- amorphous In27Sb9Te64: ML-r2SCAN+rVV10 (remark: a learned potential made the glass) energy of formation ΔE_f -0.20 eV atom⁻¹
- Cs8P(20-21) surface (P-3m1): ML-r2SCAN meta-GGA surface energy γ 0.06 J/m²
- Al2SeS2 (C2/m): ML-r2SCAN+rVV10 effective mass (holes) 1.10 m0
- BaCoGa (Cmce): ML-r2SCAN meta-GGA free-carrier plasma frequency 1.63 eV
- TiN(001)/CaWO4(112) interface: ML-r2SCAN+rVV10 with HSE06 band edges n-SBH 0.61 eV
- SiO2/HfO2 (amorphous, dipole layer: Ce oxide): ML-r2SCAN meta-GGA (remark: a learned potential made the glass; this method failed a lab check; the HfO2 is largely crystalline) ΔVt -0.486 V
- F-43m ZnS(100) on Cmc21 Zn2PN3(100): ML-r2SCAN+rVV10 (remark: this method failed a lab check) ideal work of separation (W_sep) 1.33 J/m²
- a-NbBiAlON (22.1 at.% Nb, 6.9 at.% Bi, 4 at.% Al, 57.6 at.% O and 9.4 at.% N): ML-r2SCAN with HSE06's shift (remark: a learned potential made the glass; this method failed a lab check) estimated optical band gap E_g from the Tauc plot 3.49 eV
- amorphous As51Al34Sc15 oxide: ML-HSE06 hybrid DFT (remark: a learned potential made the glass) estimated electronic gap counting tail states 4.89 eV
- interface of InAlAs (50% In) with In0.1875Ga0.8125As0.0625Sb0.9375, strained to InP (110): ML-HSE06+SOC (remark: this method failed a lab check) barrier height for electrons going from In0.5Al0.5As to In0.1875Ga0.8125As0.0625Sb0.9375 0.11 eV
- glassy As57Sb20S15Se8: ML-r2SCAN with HSE06's shift (remark: a learned potential made the glass; this method failed a lab check) estimated optical band gap E_g from the Tauc plot 0.72 eV
- AlTaO4 (Pbcn), Cl at an interstitial site (Cl_i): an ML model of the study of a defect (r2SCAN, against HSE06's band edges) (remark: further charges may be stable) defect formation energy (DFE) with E_F at the center of the band gap, under defect-favoring growth conditions 7.35 eV
- Mg6CrO7 (C2/m), Cr monovacancy (VCr): ML-r2SCAN with HSE06 band edges (remark: further charges may be stable) donor level (+1/0) above E_v 0.70 eV
- monolayer PbI2 on Pd(100): ML-r2SCAN+rVV10 ideal work of separation (unrelaxed) 1.61 J/m²
- ZrPd5Sn (P4/mmm): ML-DFT (PBEsol) electron-phonon resistivity at 300 K 15.8 micro-ohm cm
- La12YPd21Au10 (I-4m2): ML-r2SCAN meta-GGA G-modulus 30.1 GPa
- Gd6Te3Ir2Pd (Pnma): ML-r2SCAN meta-GGA free-carrier plasma frequency 1.85 eV
- crystalline Mo3YN4 on amorphous Al2O3: ML-r2SCAN meta-GGA (remark: a learned potential made the glass; this method failed a lab check) EWF 3.46 eV
- LiCa2Cl5 (Imm2): ML-r2SCAN+rVV10 formation energy -2.58 eV atom⁻¹
- C19H16BrNO (P21), for T = 300 K: ML-r2SCAN meta-GGA monoisotopic lattice thermal conductivity 1.29 W m-1 K-1
- ScLi2InN (P4/mmm): ML-r2SCAN meta-GGA formation energy -0.80 eV atom⁻¹
- LiMgInF6 (P-1): ML-rev-vdW-DF2 estimated VBM–CBM gap 5.10 eV
- Sr3GaGe3(001) surface (Imm2): ML-r2SCAN meta-GGA surface energy γ 0.41 J/m²
- LiV8GaGe2O20 (C2/c), for T = 300 K: ML-r2SCAN+U monoisotopic lattice thermal conductivity 6.6 W m-1 K-1